Estimated by a model fitted to DFT

Calculations on Be on Hf's site next to Ti on Hf's site in monoclinic HfO2 with surrogate HSE06 yield a binding energy (positive if they attract) (Be_Hf(-2) + Ti_Hf(-1) → Be_Hf–Ti_Hf(-3)) of -0.2 eV.

With ML-HSE06, we obtain for Be on Si's site next to In on Si's site in diamond cubic Si (Fd-3m) a binding energy (positive if they attract) (Be_Si(-2) + In_Si(0) + h⁺ → Be_Si–In_Si(-1)) of 1.01 eV.

With estimated HSE06, we obtain for Mg on Sn's site next to N on O's site in rutile SnO2 (P42/mnm) a binding energy (positive if they attract) (Fermi level at the conduction band's bottom) of -0.44 eV.

Calculations on Fe at a site normally held by Al directly beside Br on the O sublattice in α-Al2O3 with ML-estimated HSE06 yield a binding energy (positive if they attract) (Br_O(+1) + Fe_Al(-1) → Br_O–Fe_Al(0)) of 1.04 eV.

Calculations on a complex of B in place of one Hf atom and Sr in place of one Hf atom in HfZrO4 (Pc) (an ordered alloy) with ML-estimated HSE06 yield a binding energy (positive if they attract) (B_Hf(-1) + Sr_Hf(0) → B_Hf–Sr_Hf(-1)) of 1.91 eV.

With ML-estimated HSE06, we obtain for a single Cu interstitial next to the N_O substitutional defect in α-quartz SiO2 a binding energy (positive if they attract) (N_O(-1) + Cu_i(+1) → N_O–Cu_i(0)) of 2.01 eV.

With ML-HSE06, we obtain for the La_Zr-O_i pair in monoclinic ZrO2 a neutral binding energy of 1.01 eV.

With ML-HSE06, we obtain for a N interstitial beside Ti at a Mg site in rock-salt MgO a Fermi-level-dependent binding energy at the conduction band's bottom of 0.6 eV.

With ML-predicted HSE06, we obtain for the F_O-I_O complex in zircon (ZrSiO4) a binding energy (positive if they attract) (between neutral defects) of 2.14 eV.

With ML-HSE06, we obtain for substitutional Ba on the Ca sublattice next to an extra, interstitial Cl atom in fluorite CaF2 a pair binding energy (Ba_Ca(0) + Cl_i(+1) → Ba_Ca–Cl_i(+1)) of 0.45 eV.

With ML-predicted HSE06, we obtain for Al occupying one C site paired with O substituting for C at nearest-neighbour distance in 4H-SiC (P63mc) a charge-conserving binding energy for Al_C(0) + O_C(+2) → Al_C–O_C(+2) of 0.73 eV.

With surrogate HSE06, we obtain for the Al_Ga-Li_Ga pair in zinc-blende GaAs a Fermi-level-dependent binding energy at the conduction band's bottom of -0.02 eV.